Estimates, from a fitted model

# ML-estimated bulk modulus [GPa]; ML-estimated average atomic volume [Å³ per atom]; ML-estimated highest optical phonon frequency [wavenumbers]; ML-estimated thermal conductivity [W/(cm K)]; ML-estimated enthalpy of formation [eV/atom]
LiLaSe2 is 44 25.0 260 0.0171 -1.95
Nb3Au0.11Pt0.89 is 230 17.20 260 0.079 -0.36
SrI is 22 39.3 110 0.119 -1.59
Pt2N is 260 12.97 580 0.351 0.30
Fe0.83Ni0.17 is 150 11.88 300 0.72 -0.01
manganese(VI) oxide (MnO3) is 26 13.31 960 0.0500 -1.03
Mn0.6La0.4 is 51 22.1 230 0.0204 -0.05
CeB5.3Mn0.7 is 190 10.00 1000 0.112 -0.57